Estimated by a model fitted to DFT

Task: estimate the ML-predicted r2SCAN+rVV10 result for rock-salt NiO(100) with a tetragonal WSi2(001) overlayer (remark: this method failed a lab check: work of separation).
Answer: work of separation W_sep 1.4 J m-2

Task: estimate the ML-predicted r2SCAN+rVV10 result for tetragonal TiAl3(101) with a hexagonal Zr(0001) overlayer.
Answer: work of separation W_sep 3.35 J m-2

Task: estimate the ML-predicted r2SCAN+rVV10 result for C15 LuIr2(111) with a hexagonal Ru(10-10) overlayer.
Answer: work of separation W_sep 4.67 J m-2

Q: What does ML-predicted r2SCAN+rVV10 give for cubic Ti2C(100) with an orthorhombic ScGe(010) overlayer?
A: The work of separation W_sep is 2.25 J m-2.

Q: What does ML-predicted r2SCAN+rVV10 give for Cmcm ZrSi(010) on F-43m ZnTe(110) (remark: this method failed a lab check: work of separation)?
A: The work of separation W_sep is 0.68 J m-2.

Task: estimate the ML-predicted r2SCAN+rVV10 result for hexagonal HfB2(11-20) with a rhombohedral Sb(0001) overlayer.
Answer: work of separation W_sep 1.47 J m-2

Q: What does ML-predicted r2SCAN+rVV10 give for fluorite-type PtIn2(111) with a hexagonal Zr3Al3C5(0001) overlayer?
A: The work of separation W_sep is 1.87 J m-2.

Task: estimate the ML-predicted r2SCAN+rVV10 result for Al(001) on Ni2Si(100) (Co2Si structure) (remark: this method has passed no lab check, and failed one on pairs that react).
Answer: work of separation W_sep 3.1 J m-2

Q: What does ML-predicted r2SCAN+rVV10 give for tetragonal PdHg(110) with a hexagonal NdGa2(0001) overlayer?
A: The work of separation W_sep is 2.5 J m-2.

Task: estimate the ML-predicted r2SCAN+rVV10 result for cubic BaSnO3(110) with a hexagonal BaAg5(0001) overlayer (remark: this method failed a lab check: work of separation).
Answer: work of separation W_sep 1.5 J m-2

Task: estimate the ML-predicted r2SCAN+rVV10 result for the scheelite-type HfGeO4(112)/Ni(111) interface (remark: this method failed a lab check: a work of adhesion's change between two substrates).
Answer: work of separation W_sep 2.01 J m-2

Task: estimate the ML-predicted r2SCAN+rVV10 result for the TaN-ended ε-Fe2N-type Ta2N(−12−11)/Hf(0001) interface (remark: this method has passed no lab check, and failed one on pairs that react).
Answer: work of separation W_sep 4.54 J m-2

Q: What does ML-predicted r2SCAN+rVV10 give for bcc V(100) with a tetragonal YSi2(001) overlayer?
A: The work of separation W_sep is 4.03 J m-2.

Q: What does ML-predicted r2SCAN+rVV10 give for orthorhombic GeAsSe(001) with a hexagonal Ta5N6(10-10) overlayer (remark: this method failed a lab check: work of separation)?
A: The work of separation W_sep is 1.63 J m-2.

Task: estimate the ML-predicted r2SCAN+rVV10 result for cubic SnF3(100) with a cubic TiN(100) overlayer (remark: this method failed a lab check: work of separation).
Answer: work of separation W_sep 0.99 J m-2

Task: estimate the ML-predicted r2SCAN+rVV10 result for tetragonal AgGaSe2(110) with an orthorhombic BaPdS2(110) overlayer.
Answer: work of separation W_sep 0.55 J m-2

Task: estimate the ML-predicted r2SCAN+rVV10 result for tetragonal Ba2SnO4(001) with a cubic Ti2C(100) overlayer (remark: this method failed a lab check: work of separation).
Answer: work of separation W_sep 1.44 J m-2

Task: estimate the ML-predicted r2SCAN+rVV10 result for the B-ended aluminium diboride-type ScB2(11−21)/Os(0001) interface (remark: this method has passed no lab check, and failed one on pairs that react).
Answer: work of separation W_sep 4.94 J m-2

Q: What does ML-predicted r2SCAN+rVV10 give for Fm-3m YH2(111) on I4/mcm TiSb2(112)?
A: The work of separation W_sep is 1.76 J m-2.

Q: What does ML-predicted r2SCAN+rVV10 give for Ba(110) on ThO2(110) (fluorite structure) (remark: this method failed a lab check: a work of adhesion's change between two substrates)?
A: The work of separation W_sep is 0.85 J m-2.

Task: estimate the ML-predicted r2SCAN+rVV10 result for hexagonal MoC(10-11) with a MoSi2-type TaNi2(110) overlayer.
Answer: work of separation W_sep 4.66 J m-2

Q: What does ML-predicted r2SCAN+rVV10 give for tetragonal BaTiO3(100) with a fcc Rh(100) overlayer (remark: this method failed a lab check: work of separation)?
A: The work of separation W_sep is 1.89 J m-2.

Task: estimate the ML-predicted r2SCAN+rVV10 result for F-43m ZnSe(110) on Pm-3m SrTiO3(100).
Answer: work of separation W_sep 0.56 J m-2

Q: What does ML-predicted r2SCAN+rVV10 give for orthorhombic Y3TaO7(110) with a cubic RuAl(111) overlayer (remark: this method failed a lab check: work of separation)?
A: The work of separation W_sep is 1.84 J m-2.